ML estimates:

Crystal	Symmetry	Case	Functional	Remark	Result
monoclinic LaY₃Ge₂C	C2/m	-	ML-r²SCAN	-	elastic shear modulus 46 GPa
monoclinic La₄TlTeN₄	C2/m	(201) facet	ML-GGA-PBEsol	-	workfunction 3.2 eV
hexagonal RbBaScMoO₆	P6₃mc	(112̄0) facet	ML-r²SCAN	-	surface energy per unit area 0.7 J m⁻²
tetragonal Ba₂AuYO₄	P4/mmm	-	ML-r²SCAN0	without LO-TO splitting	highest-frequency Γ mode without LO–TO splitting 694 cm⁻¹
LaCu9Sn12Ru2	P63mc	(10-10) surface	ML-r²SCAN	-	workfunction 4.2 eV
MoGe3P5	P21/m	-	ML-r²SCAN+rVV10	-	bulk modulus 55 GPa
orthorhombic Cu₂HgGeS₄	Pmn2₁	Al incorporated on the Ge sublattice, defect formation energy minimized over growth conditions	ML-r²SCAN with HSE06 band edges	further charges may be stable	energy of defect formation with the Fermi level at the gap centre 0.4 eV
hexagonal MoTe₂(0001)/tetragonal LuVO₄(100) interface	-	-	ML-r²SCAN+rVV10	this method failed a lab check	ideal work of separation 0.3 J m⁻²
monoclinic Ca₂SnS₄	P2₁/m	Pm incorporated on the Ca sublattice	ML-HSE	further charges may be stable; 4f levels left out	acceptor ionization energy (−/0) 2.2 eV
Li3Ag3As2S4O4	P1	Ag migration by the vacancy mechanism, charge: 1, path: the easiest	ML-r²SCAN on a learned potential's paths	-	activation barrier for hopping 0.2 eV
C7Cs7NO2Mo	P21/c	-	ML-r²SCAN+rVV10	-	m_h 10 m₀
Fm-3m ScN(100) on P2/c MgWO4(010)	-	-	ML-r²SCAN+rVV10	this method failed a lab check	ideal work of separation 0.8 J m⁻²
CsAgZrS3	P21/m	-	ML-r²SCAN+rVV10	-	ΔH_f -1.4 eV per atom
Eu4As2O	I4/mmm	neutral O vacancy, O-rich	ML-r²SCAN	-	defect formation energy 6.0 eV
junction between InP and Cd₀.₆₂₅Mg₀.₃₇₅S₀.₀₆₂₅Se₀.₉₃₇₅ on a (001) In₀.₃₇₅Al₀.₆₂₅As substrate	-	-	ML-HSE06+SOC	this method failed a lab check	CBM of Cd₀.₆₂₅Mg₀.₃₇₅S₀.₀₆₂₅Se₀.₉₃₇₅ relative to InP 0.0 eV
Sr2TiP4Pt3O20	P-1	(100) surface, from the bulk band edges	ML-HSE	-	ionization potential 7.9 eV
tetragonal HoAc₃Be₄O₁₀	I4̄2d	-	ML-r²SCAN	-	static dielectric constant ε_0 26
melt-quenched amorphous Ge₀.₀₆As₀.₁₅Se₀.₇₉	-	-	ML-HSE	a learned potential made the glass	estimated energy gap excluding band tails 2.2 eV
tetragonal Ca₄NiPd	P4/mmm	-	ML-r²SCAN	-	Drude plasma energy ħΩ_p 2.7 eV
BaMnRuSn2	I-4m2	-	ML-r²SCAN	-	bulk modulus 59 GPa
rhombohedral RbLaSe₂(101̄4)/tetragonal PdS(001) junction	-	-	ML-r²SCAN+rVV10 with HSE06 band edges	-	VBM of RbLaSe₂ relative to PdS -0.2 eV
monoclinic NaEuNiWO₆	P2₁	-	ML-r²SCAN+U	without LO-TO splitting	highest-frequency Γ mode without LO–TO splitting 854 cm⁻¹
orthorhombic K₅GdLuSc₃O₁₀	Cmcm	-	ML-r²SCAN+rVV10	-	elastic shear modulus 54 GPa
monoclinic CuCrW₂O₈	C2/c	-	ML-r²SCAN+U	-	elastic shear modulus 67 GPa